Machine-learning estimates, not calculations

Within estimated r²SCAN+rVV10, W(100) [Im-3m] deposited on LiZnN(100) [F-43m] (remark: this method failed a lab check: work of separation) is found to have a work of separation (WoS) of 3.03 J m⁻².
P42/mnm MoO2(001) on F-43m NiMnSb(111) was studied in estimated r²SCAN+rVV10, where its work of separation (WoS) equals 2.57 J m⁻².
Within estimated r²SCAN+rVV10, Pm-3m ThRh3(100) on P6/mmm TaB2(10-11) is found to have a work of separation (WoS) of 4.72 J m⁻².
Within estimated r²SCAN+rVV10, Cu3Ge(001) [Pmmn] deposited on CrB4(100) [Pnnm] is found to have a work of separation (WoS) of 3.66 J m⁻².
Within estimated r²SCAN+rVV10, NaHoS2(10-11) [R-3m] deposited on Mg2Ge(111) [Fm-3m] is found to have a work of separation (WoS) of 0.71 J m⁻².
Rh(111) [Fm-3m] deposited on V3Si(110) [Pm-3n] was studied in estimated r²SCAN+rVV10, where its work of separation (WoS) equals 5.81 J m⁻².
Within estimated r²SCAN+rVV10, I41/a BaAu2O4(101) on R-3m RbLuO2(0001) is found to have a work of separation (WoS) of 0.65 J m⁻².
Within estimated r²SCAN+rVV10, HfRu(110) [Pm-3m] deposited on Si(110) [Fd-3m] (remark: this method failed a lab check: work of separation) is found to have a work of separation (WoS) of 3.9 J m⁻².
Within estimated r²SCAN+rVV10, BaPdS2(110) [Cmcm] deposited on SnTe(110) [Fm-3m] is found to have a work of separation (WoS) of 0.54 J m⁻².
NdPO4(001) [P21/c] deposited on HfO2(111) [Fm-3m] was studied in estimated r²SCAN+rVV10, where its work of separation (WoS) equals 1.31 J m⁻².
Within estimated r²SCAN+rVV10, I4/mcm CoSn2(110) on P4/mmm TaRu(110) is found to have a work of separation (WoS) of 3.38 J m⁻².
Within estimated r²SCAN+rVV10, SiC(100) [F-43m] deposited on LaSeF(0001) [P63/mmc] is found to have a work of separation (WoS) of 2.11 J m⁻².
P21212 Pd7Se4(110) on I-42d ZnCN2(110) was studied in estimated r²SCAN+rVV10 (remark: this method failed a lab check: work of separation), where its work of separation (WoS) equals 0.73 J m⁻².
Within estimated r²SCAN+rVV10, Pd(111) deposited on Co-terminated FeSi-structured CoSi(111) (remark: this method has passed no lab check, and failed one on pairs that react) is found to have an interfacial cleavage energy of 3.9 J m⁻².
P21/m MoTe2(001) on P-3m1 BaMg2Bi2(10-11) was studied in estimated r²SCAN+rVV10 (remark: this method failed a lab check: work of separation), where its work of separation (WoS) equals 0.41 J m⁻².